Properties predicted by machine learning for possibly hypothetical materials (not simulated directly):

We ran ML-r2SCAN on LiGdCu2F8 (space group I222) and found that its mean longitudinal polar phonon is 50 meV. When Ba3SiO (space group Imma) is calculated with ML-r2SCAN, the mean longitudinal polar phonon is 27 meV. We ran ML-r2SCAN on Sr8PtGe2O14 (space group C2) and found that its mean longitudinal polar phonon is 44 meV. When YLuO3 (space group R-3) is calculated with ML-r2SCAN, the mean longitudinal polar phonon is 72 meV.